A fitted model's guesses for real and hypothetical materials (not first-principles results).

ML-r2SCAN gives K2PtSe2 (Cmc21, orthorhombic) (at 300 K) a lattice thermal conductivity without isotope scattering of 2.09 W/mK. ML-r2SCAN+rVV10 with HSE06 band edges gives a P2/c ScTaO4(110)/F-43m GaAs(100) heterostructure, coincidence cell 2 a VBO (ScTaO4 − GaAs) of -4.23 eV.